Estimated by a model fitted to DFT

According to surrogate r2SCAN+rVV10, P63/mmc Zn(0001) on I-42d AgInS2(101) (remark: this method failed a lab check: work of separation) has a work of separation of 0.69 J/m².

According to surrogate r2SCAN+rVV10, a film of NdB₃O₆ (10-1) on Sr₂Sn (001) has a work of separation of 0.92 J/m².

At the surrogate r2SCAN+rVV10 level, a film of LiTl (111) on BaSiF₆ (11-20) (remark: this method failed a lab check: work of separation) shows a work of separation of 0.67 J/m².

At the surrogate r2SCAN+rVV10 level, Fd-3m ZrW2(110) on P3221 SiO2(10-10) (remark: this method failed a lab check: work of separation) shows a work of separation of 3.25 J/m².

At the surrogate r2SCAN+rVV10 level, a film of ZnSe (110) on AlGaAs₂ (112) [zincblende (110)] shows a work of separation of 1.44 J/m².

According to surrogate r2SCAN+rVV10, a film of Ho (10-10) on SrCeN₂ (10-14) (remark: this method failed a lab check: work of separation) has a work of separation of 2.01 J/m².

According to surrogate r2SCAN+rVV10, a film of RuO₂ (100) on CaGe₂O₅ (010) (remark: this method failed a lab check: work of separation) has a work of separation of 1.25 J/m².

At the surrogate r2SCAN+rVV10 level, P4/mmm Ba2Nb5O9(001) on Pm-3m CsCl(110) (remark: this method failed a lab check: work of separation) shows a work of separation of 0.53 J/m².